Machine-learning estimates, not calculations

{"formula": "zincblende ZnS", "case": "Hf hopping between interstitial positions, q=0", "xc": "ML-estimated DFT (r2SCAN)", "migration barrier [eV]": 1.31}
{"formula": "zincblende InP", "case": "Cl-Cd pair (Cl_i–Cd_In)", "xc": "ML-hybrid DFT (HSE06)", "remark": "shallow levels aren't counted", "ε(2−/0) − Ev [eV]": 1.23}
{"formula": "monoclinic ZrO2", "case": "Te-Al pair (Te_O–Al_Zr)", "xc": "surrogate hybrid DFT (HSE06)", "E_bind (> 0 is attractive) for Fermi level in the middle of the gap [eV]": 1.54}
{"formula": "monoclinic HfO2", "sg": "P21/c", "case": "K on Hf's site next to interstitial Mn", "xc": "ML-predicted hybrid DFT (HSE06)", "E_bind (> 0 is attractive) for (K_Hf–Mn_i)^3+ from K_Hf^- + Mn_i^4+ [eV]": 2.02}